Neural-network predictions for materials that may not exist:

With ML-r²SCAN+rVV10, we obtain for YGa2(10-11) on top of InAs(110) (remark: this method failed a lab check) a work of separation of 1.30 J/m². Calculations on HfSe3(101) on top of hexagonal ZnS(0001)A [4H polytype] with ML-r²SCAN+rVV10 (remark: this method failed a lab check) yield a work of separation of 0.50 J/m². Calculations on In(101) on top of RuAl2(001) with ML-r²SCAN+rVV10 (remark: this method failed a lab check) yield a work of separation of 1.93 J/m². With ML-r²SCAN+rVV10, we obtain for Fm-3m Cu(100) on P63/m Nb3S4(10-10) (remark: this method failed a lab check) a work of separation of 1.74 J/m². Calculations on Fd-3m YIr2(100) on P-4m2 AlInAs2(001) [zincblende (100)] with ML-r²SCAN+rVV10 (remark: this method failed a lab check) yield a work of separation of 2.46 J/m². Calculations on β-MoTe2(001) on top of Sr3P4(010) with ML-r²SCAN+rVV10 (remark: this method failed a lab check) yield a work of separation of 0.51 J/m². Calculations on MgTe(10-10) on top of Cd2GeAs4(100) with ML-r²SCAN+rVV10 (remark: this method failed a lab check) yield a work of separation of 0.52 J/m². With ML-r²SCAN+rVV10, we obtain for PdGa(100) on top of Ge(100) (remark: this method failed a lab check) a work of separation of 1.80 J/m². With ML-r²SCAN+rVV10, we obtain for LaMg(110) on top of NdBO3(101) (remark: this method failed a lab check) a work of separation of 1.16 J/m². Calculations on CdTe(110) on top of Bi2GeO5(100), lattice match 2 with ML-r²SCAN+rVV10 (remark: this method failed a lab check) yield a work of separation of 0.53 J/m². Calculations on NbRh3(100) on top of CrSb(0001), lattice match 3 with ML-r²SCAN+rVV10 (remark: this method failed a lab check) yield a work of separation of 3.83 J/m². With ML-r²SCAN+rVV10, we obtain for CuSbS2(001) on top of Rh2P(100), lattice match 3 (remark: this method failed a lab check) a work of separation of 2.49 J/m².